Compound & Symmetry & System & Theory & Remark & Result \\
\hline
Os(10-10) contact to ML TiS3 & - & - & ML-r2SCAN+rVV10 & - & unrelaxed W_sep 4.13 J/m^2 \\
melt-quenched amorphous Al4Ge21As4Te57Se14 (at.%) & - & - & ML-r2SCAN+D3 & a learned potential made the glass & E_form -0.02 eV per atom \\
K4ZnSb2 & R-3m & Sb vacancy, in the growth that favours it most & ML-r2SCAN+rVV10 with HSE06 band edges & further charges may be stable & formation energy (E_F = E_g/2) 0.97 eV \\
Bi2ScGaO6 (bismuth scandium gallium oxide) & P2_1/c & - & ML-r2SCAN & - & ε_∞ 6.11 \\
Cu3Se2 contact to Ga2AsSb(001) & - & - & ML-r2SCAN with HSE06 band edges & this method failed a lab check & n-type Schottky barrier 0.26 eV \\
MnAs2O6 & P-31m & - & ML-PBEsol+U & - & static k value 11.9 \\
melt-quenched amorphous Ge35As14S51 (at.%) & - & - & ML-r2SCAN+D3 & a learned potential made the glass & predicted electronic gap not counting tail states 1.81 eV \\
ScRe2 contact to BP(001) & - & - & ML-r2SCAN with HSE06 band edges & this method failed a lab check & n-type Schottky barrier 0.83 eV \\